These notes report only estimates from a machine-learned model of what the named methods would give, not calculations or measurements. Some random noise has been added.

For one Zr atom in an interstitial position at the interface of SiGe(001) with an overlayer of Cr3Si (A15) (remark: an idealized interface), the surrogate r2SCAN segregation energy (dopant energy at the best interface site minus that inside the semiconductor) is -2.5 eV.
When the TaGe2/Si(110) heterointerface hosting interstitial F (remark: an idealized interface) is treated with surrogate r2SCAN, the interface segregation energy (referenced to the dopant inside the semiconductor, negative if the best interface site attracts it) is -1.7 eV.
Surrogate r2SCAN segregation energy for Ge at a site normally held by Si at the boundary between Si(001) and a film of HfIr3 (remark: an idealized interface): about -0.16 eV.
Next is a single Bi atom replacing Si at the plane of contact between amorphous Y2O3 and SiGe(001) (remark: an idealized interface; a learned potential made the glass), where surrogate r2SCAN puts the dopant segregation energy (best interface site relative to the semiconductor interior, negative if the interface is preferred) at -1.2 eV.
Next is an interface between Zr3Si2 (U3Si2 type) and Ge(111) containing an extra Ru atom between lattice sites (remark: an idealized interface), where surrogate r2SCAN puts the dopant segregation energy at about -2.6 eV.
In this work, the interface segregation energy (lowest-energy interface site minus semiconductor bulk site) for the Cl interstitial at the interface between Nb3Ge and Si(001) (remark: an idealized interface) at the surrogate r2SCAN level is -2.3 eV.
Note that the surrogate r2SCAN segregation energy (energy change on moving the dopant from inside the semiconductor to its most stable interface site) for substitutional B at the Sb/Ge(110) interface (remark: an idealized interface) is -0.1 eV.
